Zr2FeCoSbO9 (P2/m) by ML-r²SCAN+U => E_f -2.53 eV per atom
AgGaTiAs3 (Cmcm) by ML-r²SCAN => E_f -0.31 eV per atom